Estimates for ideal, clean interfaces

Yb3Si5(10-11) on a VNi3(001) substrate; ML-estimated r2SCAN+rVV10; W_sep 3.76 J/m^2
Mg(0001) on an Ir(110) substrate; ML-estimated r2SCAN+rVV10; W_sep 4.21 J/m^2
Na(100) on a TiH2(101) substrate; ML-estimated r2SCAN+rVV10; W_sep 0.71 J/m^2
TaNi3(010) on a Zr3AlN(010) substrate; ML-estimated r2SCAN+rVV10; W_sep 5.15 J/m^2
Cd(0001)/TiC(001); ML-estimated r2SCAN+rVV10 (remark: this method has passed no lab check, and failed one on pairs that react); W_sep 1.27 J/m^2
NbC(100) on a Pt5Se4(001) substrate; ML-estimated r2SCAN+rVV10; W_sep 1.35 J/m^2
KSnAs(10-10) on a Na3P(0001) substrate; ML-estimated r2SCAN+rVV10; W_sep 0.62 J/m^2
TiRe(110) on a Mo(110) substrate; ML-estimated r2SCAN+rVV10; W_sep 6.81 J/m^2
LiZn(100) on a Co2Al9(001) substrate; ML-estimated r2SCAN+rVV10; W_sep 2.04 J/m^2
hexagonal Co(10-10) on a rhombohedral CuAlO2(01-12) substrate; ML-estimated r2SCAN+rVV10 (remark: this method failed a lab check: work of separation); W_sep 1.45 J/m^2
FeAl3Si2(001) on a TaC(100) substrate; ML-estimated r2SCAN+rVV10; W_sep 2.49 J/m^2
HfSiS(001) on a PdSi(011) substrate; ML-estimated r2SCAN+rVV10; W_sep 0.68 J/m^2
tetragonal MoO2(100) on a PdTe(0001) substrate; ML-estimated r2SCAN+rVV10; W_sep 0.98 J/m^2
Pm-3m Ni3Ge(111) on Pmmn Cu3Al(100); ML-estimated r2SCAN+rVV10; W_sep 3.93 J/m^2
K(110)/C54-structured TiSi2(111); ML-estimated r2SCAN+rVV10 (remark: this method has passed no lab check, and failed one on pairs that react); W_sep 1.02 J/m^2
Pm-3m SmRh(100) on Ia-3 AgSbF6(100); ML-estimated r2SCAN+rVV10 (remark: this method failed a lab check: work of separation); W_sep 4.76 J/m^2